Sc8Ti2V3C10 (P3m1) was studied in ML-r2SCAN meta-GGA, where its modulus of rigidity (G) equals 88 GPa.

Within ML-r2SCAN meta-GGA, La6Sb4O12Te3 (Fd-3m, no. 227) is found to have an effective mass (holes) of 0.47 m_e.

Within ML-HSE06 hybrid DFT, BiSm3O4Cl4 (Pmm2, no. 25) (remark: 4f levels left out) is found to have a predicted bandgap of 5.10 eV.

Within ML-r²SCAN+rVV10, PaBaKS4 (P1, no. 1) is found to have an electron effective mass of 8.9 m_e.